{"formula": "TaIr₅Mg₄", "sg": "No. 123", "xc": "ML-r²SCAN", "imaginary part of the interband dielectric function at 1 eV": 21.9}
{"formula": "La₁₀Al₁₄Fe₂B₁₄N₁₃", "sg": "No. 139", "xc": "ML-r²SCAN", "imaginary part of the interband dielectric function at 1 eV": 17.2}
{"formula": "Sc₂SiS", "sg": "No. 141", "xc": "ML-r²SCAN", "imaginary part of the interband dielectric function at 1 eV": 19.0}
{"formula": "La₂ScAs₃", "sg": "No. 139", "xc": "ML-r²SCAN+rVV10", "imaginary part of the interband dielectric function at 1 eV": 9.5}
{"formula": "Mo₅Mn₅Si₆", "sg": "No. 38", "xc": "ML-r²SCAN", "imaginary part of the interband dielectric function at 1 eV": 40.4}
{"formula": "BaY₄Te₂C₂", "sg": "No. 35", "xc": "ML-r²SCAN", "imaginary part of the interband dielectric function at 1 eV": 7.7}
{"formula": "RhPd3Zn4", "sg": "Pmmm", "xc": "ML-r²SCAN", "imaginary part of the interband dielectric function at 1 eV": 24.3}
{"formula": "ThNiAl", "sg": "No. 189", "xc": "ML-r²SCAN", "imaginary part of the interband dielectric function at 1 eV": 45.7}
{"formula": "Cu₅Sn₁₁", "sg": "No. 14", "xc": "ML-r²SCAN", "imaginary part of the interband dielectric function at 1 eV": 80}
{"formula": "LaPd₂In₃", "sg": "No. 191", "xc": "ML-r²SCAN", "imaginary part of the interband dielectric function at 1 eV": 14.9}
{"formula": "Ca₂ZnAg₂", "sg": "No. 51", "xc": "ML-r²SCAN", "imaginary part of the interband dielectric function at 1 eV": 30.5}
{"formula": "LaPt₂Al₃", "sg": "No. 191", "xc": "ML-r²SCAN", "imaginary part of the interband dielectric function at 1 eV": 22.9}
{"formula": "Ca₇BeZn₄Sb₈", "sg": "No. 164", "xc": "ML-r²SCAN", "imaginary part of the interband dielectric function at 1 eV": 0.518}
{"formula": "Sr₂Mg₅Zn₅", "sg": "No. 47", "xc": "ML-r²SCAN", "imaginary part of the interband dielectric function at 1 eV": 30.6}
{"formula": "Y₂AuPd", "sg": "No. 31", "xc": "ML-r²SCAN", "imaginary part of the interband dielectric function at 1 eV": 37.9}
{"formula": "Y₄Ni", "sg": "No. 55", "xc": "ML-r²SCAN", "imaginary part of the interband dielectric function at 1 eV": 30.5}
{"formula": "Pd2Pt8Zr", "sg": "C2/m", "xc": "ML-r²SCAN", "imaginary part of the interband dielectric function at 1 eV": 69}
{"formula": "Zr₅TiVZn₃Pd₁₂", "sg": "No. 6", "xc": "ML-r²SCAN", "imaginary part of the interband dielectric function at 1 eV": 35.6}
{"formula": "La₂MnCu₃Ge₄", "sg": "No. 62", "xc": "ML-r²SCAN", "imaginary part of the interband dielectric function at 1 eV": 25.0}
{"formula": "Ba₉TaAs₁₄Ru₁₂", "sg": "No. 71", "xc": "ML-r²SCAN", "imaginary part of the interband dielectric function at 1 eV": 15.7}
{"formula": "TiU₂Ga₆", "sg": "No. 191", "xc": "ML-r²SCAN", "imaginary part of the interband dielectric function at 1 eV": 33.0}
{"formula": "Ca2Pd4CuZn", "sg": "R-3m", "xc": "ML-r²SCAN", "imaginary part of the interband dielectric function at 1 eV": 26.7}
{"formula": "Eu₂In₃Ga₂", "sg": "No. 12", "xc": "ML-r²SCAN", "imaginary part of the interband dielectric function at 1 eV": 40.9}
{"formula": "CrCoSn₃Sb₂Te₇", "sg": "No. 2", "xc": "ML-r²SCAN+rVV10", "imaginary part of the interband dielectric function at 1 eV": 26.3}